ML estimates for known or invented materials

Crystal & Space group & Case & Functional & Remark & Transition level above valence band (+1/0) [eV] \\
\hline
Rb2AgNbS4 & Fddd, orthorhombic & titanium substitutional on niobium & ML-r2SCAN+rVV10 with HSE06 band edges & further charges may be stable & 0.36 \\
Ag2MgSiTe3S & Cm, monoclinic & yttrium substitutional on silver & ML-r2SCAN with HSE06 band edges & further charges may be stable & 1.04 \\
LiFeSe2 & I-42d & Li vacancy & ML-HSE06 hybrid DFT & further charges may be stable & 0.28 \\
HfHgPN & R3, rhombohedral & hafnium on the mercury site & ML-HSE06 hybrid DFT & further charges may be stable & 1.10 \\
zinc silicon nitride & Pna2_1, orthorhombic & aluminum substitutional on zinc & ML-HSE06 hybrid DFT & further charges may be stable & 4.80 \\
BN & P63/mmc & Si on B's site & ML-r2SCAN meta-GGA & further charges may be stable & 2.73 \\
ordered MgTe0.6Se0.4 & I-4m2, tetragonal & tellurium vacancy & ML-r2SCAN with HSE06 band edges & further charges may be stable & 1.62 \\
GeS2 & P42/nmc & S on Ge's site & ML-HSE06 hybrid DFT & further charges may be stable & 0.78 \\
Au3AsS3 & R3c, rhombohedral & fluorine substitutional on sulfur & ML-HSE06 hybrid DFT & further charges may be stable & 1.29 \\
silicon & Cmcm, orthorhombic & substitutional manganese & ML-HSE06 hybrid DFT & further charges may be stable & 0.01 \\
RbYTe2 & P6_3/mmc, hexagonal & yttrium on the tellurium site & ML-HSE06 hybrid DFT & further charges may be stable & 1.53 \\
CdBaO2 & Pna2_1, orthorhombic & indium substitutional on cadmium & ML-HSE06 hybrid DFT & further charges may be stable & 2.60 \\
SrYAlSe4 & P4/nbm & Al on Y's site & ML-r2SCAN with HSE06 band edges & further charges may be stable & 0.21 \\
Rb2Se2 & P-62m, hexagonal & arsenic substitutional on selenium & ML-r2SCAN+rVV10 with HSE06 band edges & further charges may be stable & 0.52 \\
AgCa2InS4 & I-42m, tetragonal & calcium on the silver site & ML-HSE06 hybrid DFT & further charges may be stable & 2.81 \\
perovskite calcium stannate & - & hydrogen interstitial & ML-HSE06 hybrid DFT & further charges may be stable & 4.19 \\
CBTS & P3_121, trigonal & aluminum substitutional on tin & ML-HSE06 hybrid DFT & further charges may be stable & 0.01 \\
Si2Se3S & Cm & F on Se's site & ML-r2SCAN+rVV10 with HSE06 band edges & further charges may be stable & 1.14 \\
ordered Sr0.8Ca0.2O & I4/m, tetragonal & fluorine substitutional on oxygen & ML-HSE06 hybrid DFT & further charges may be stable & 4.92 \\
Mg8Si2Sn3As10 & C2/c & Sb on Sn's site & ML-r2SCAN+rVV10 with HSE06 band edges & further charges may be stable & 0.92 \\
SrW2TeO9 & P2_1, monoclinic & tungsten on the tellurium site & ML-HSE06 hybrid DFT & further charges may be stable & 3.62 \\
AgCuHgSiSe4 & I-4 & interstitial H & ML-r2SCAN with HSE06 band edges & further charges may be stable & 0.83 \\
Sr4Hf3O10 & I4/mmm, tetragonal & vanadium substitutional on hafnium & ML-r2SCAN with HSE06 band edges & further charges may be stable & 2.33 \\
ordered ZnSe0.25S0.75 & R3m, rhombohedral & selenium on the zinc site & ML-DD-RSH-CAM & further charges may be stable & 0.71 \\
Rb2Sr3ZrAl2As6 & Pm, monoclinic & oxygen substitutional on arsenic & ML-r2SCAN+rVV10 with HSE06 band edges & further charges may be stable & 1.06 \\
ZnInAlO4 & Cmcm, orthorhombic & titanium substitutional on aluminum & ML-r2SCAN with HSE06 band edges & further charges may be stable & 3.20 \\
C20H22N8Pd & P-1, triclinic & interstitial carbon & ML-HSE06 hybrid DFT & further charges may be stable & 1.11 \\
phosphorus pentoxide & P2_12_12_1, orthorhombic & interstitial phosphorus & ML-r2SCAN with HSE06 band edges & further charges may be stable & 4.40 \\
strontium molybdate & I4_1/a, tetragonal & hydrogen interstitial & ML-r2SCAN with HSE06 band edges & further charges may be stable & 3.90 \\
CaAgIrF6 & P-31c, trigonal & fluorine on the calcium site & ML-r2SCAN with HSE06 band edges & further charges may be stable & 0.51 \\
Y3ScIn4Se12 & P2_1/m, monoclinic & selenium vacancy & ML-r2SCAN+rVV10 with HSE06 band edges & further charges may be stable & 1.11 \\
Zn4V2O9 & P2_1, monoclinic & molybdenum substitutional on vanadium & ML-r2SCAN with HSE06 band edges & further charges may be stable & 3.20 \\